InPdSbO₆ in P3̄1c by ML-HSE06 → predicted band gap 3.03 eV
Sb₀.₅₇S₀.₂₂Ge₀.₁₂Te₀.₀₉ glass by ML-r2SCAN+rVV10 (remark: a learned potential made the glass) → density 5.34 g/cm³
YAg on 4H-SiC(000-1) by ML-r2SCAN with HSE06 band edges (remark: this method failed a lab check) → electron barrier 2.04 eV
Rb₅Na₅Ni₃P₁₀Pd₂(311) slab in Cmcm, from the bulk band edges by ML-r2SCAN+rVV10 → ionization energy 2.99 eV
Mg₁₈Hg₁₇ZnS₃₆(131̄) slab in C2, from the bulk band edges by ML-r2SCAN+rVV10 → ionization energy 6.32 eV
Mg₀.₄₆Al₀.₂₂Ta₀.₂₂Si₀.₁O₁.₅₄ glass by an ML model of a learned potential → density 4.48 g/cm³
Ge(110) with a Zr₂Co overlayer by ML-r²SCAN → interface energy -0.53 J/m²
Y8SbP3Te4 in R-3m by ML-r2SCAN+rVV10 → formation energy -1.74 eV per atom
CsPaP₂ in R3̄m by ML-r2SCAN+rVV10 → electron effective mass 3.7 electron masses
silicon magnesium oxynitride glass (Si₀.₆₉Mg₀.₃₁O₀.₇₉₃N₀.₅₉₈) by ML-r2SCAN+rVV10 (remark: a learned potential made the glass) → density 2.83 g/cm³
BaIn₂Ge₂ in P4/nmm by ML-r²SCAN → predicted band gap 0.00 eV
FeAlF6 in R-3, (10-14) surface, from the bulk band edges by ML-r2SCAN+U → ionization energy 11.35 eV
La₄YIn₅ in P4/mmm by ML-r²SCAN → shear modulus 21.9 GPa
Ba₉Ga₁₀Si₈Ni₁₂ in Ama2 by ML-r²SCAN → shear modulus 32.3 GPa
β-Al0.75In0.5Ga0.75O3/β-Al1.25In0.5Ga0.25O3 on β-In0.5Ga1.5O3(001) by an ML model of a dielectric-dependent hybrid + SOC (remark: this method failed a lab check) → electron barrier from the first layer into the second 0.34 eV
HgₓMg₁₋ₓTe (x = 0.25)/HgₓMg₁₋ₓTe (x = 0.5) heterojunction, coherently strained to (110)-oriented CdTe by ML-HSE06 + SOC (remark: this method failed a lab check) → hole barrier from the first layer into the second -0.27 eV
rhombohedral SrCN₂(011̄2)/cubic YNiSb(110) by ML-r2SCAN+rVV10 (remark: this method failed a lab check) → work of separation 0.96 J/m²
Ba₂Ge₃O₈(011̄2) slab in P3̄ by ML-r²SCAN → surface energy 0.67 J/m²
TaNbTeWO11 in P-3 by ML-r²SCAN → hole mass 4.1 m_e
Y₃Ag₂Zn₉ in Immm by ML-r²SCAN (remark: without LO-TO splitting) → highest zone-center phonon 217 cm⁻¹
MnZrO₄ in Cccm by ML-r2SCAN+U → predicted band gap 1.59 eV
Rb₄GeTe₄ in P4₂/nmc, at 300 kelvin by ML-r2SCAN+rVV10 → isotopically pure lattice thermal conductivity 0.44 W/(m K)
AlP(110) with a HfRh overlayer by ML-r2SCAN with HSE06 band edges (remark: this method failed a lab check) → electron barrier 0.63 eV
Rb₂SrUTeS₁₁ in P2/m by ML-r²SCAN → formation energy -1.03 eV per atom
K₂Mn₂Nb₇Cl₂₄ in Pnn2 by ML-r2SCAN+U+rVV10 → hole mass 7.2 m_e
cubic PbSe(100)/cubic HoNiSb(100) by ML-r2SCAN+rVV10 (remark: this method failed a lab check) → work of separation 1.44 J/m²
Co₂Zn₃Sb₄ in P2₁ by ML-r2SCAN+rVV10 → bulk modulus 87 GPa
Ca₄CuZn₃ in Pmm2 by ML-r²SCAN → plasma frequency 4.48 eV
cubic Nb(110)/orthorhombic Ca₃Ti₂O₇(100) by ML-r2SCAN+rVV10 with HSE06 band edges (remark: this method failed a lab check) → electron barrier 0.18 eV
cubic Ge(110) with a trigonal MgBr₂(0001) overlayer, lattice match 2 by ML-r2SCAN+rVV10 with HSE06 band edges → valence offset (film less substrate) -3.34 eV
ZnCdGeS₄ in P1̄ by ML-r²SCAN → electronic permittivity by r2SCAN 5.37
zirconium phosphorus oxynitride glass (Zr₀.₅₄P₀.₄₆O₁.₃₅₇N₀.₅₈₂) by ML-r²SCAN (remark: a learned potential made the glass) → static dielectric constant 15.1